Estimated by a model fitted to DFT

## monoclinic ZrO2 in P21/c, interstitial Cr next to interstitial F
estimated HSE06 results
remark: shallow levels aren't counted
energy of the 0/-1 transition above the valence band top: 4.14 eV

## monoclinic HfO2 in P21/c, Cd on Hf's site next to Mn on Hf's site
ML-estimated HSE06 results
remark: shallow levels aren't counted
thermodynamic charge transition level (+2/+1) from the valence band: 0.35 eV

## wurtzite GaN, interstitial carbon beside substitutional selenium on the nitrogen sublattice
ML-HSE06 results
remark: shallow levels aren't counted
ε(+2/+1) − E_V: 1.24 eV